Learned estimates of DFT results

compound  method  remark  result
HfZn2 on In2AsP(001)  ML-r2SCAN  -  interface energy E_int 0.15 J m-2
amorphous 64.5ZrO2·26.2BaO·9.3Al2O3  ML-r2SCAN  a learned potential made the glass  total dielectric constant (electronic + ionic) 17.6